Machine-learning estimates, not calculations

Compound; Theory; Remark; Work of separation [J/m²]
trigonal La2O3(01-11) covered by orthorhombic PdGe(011); ML-predicted r2SCAN+rVV10; this method failed a lab check: work of separation; 1
rhombohedral Cs2O(10-14) covered by cubic LaMg(110); ML-predicted r2SCAN+rVV10; this method failed a lab check: work of separation; 0.9
Pm-3m ScPt3(111) on Fm-3m YP(100); ML-predicted r2SCAN+rVV10; -; 2.2
tetragonal Ba4As2O(110) covered by hexagonal LaSeF(0001); ML-predicted r2SCAN+rVV10; -; 1.2